Approximate values from a learned model for materials that may not exist.

1. fcc Pt, dilute Bi impurity: ML-r2SCAN meta-GGA heat of solution with respect to the pure elemental solute 0.38 eV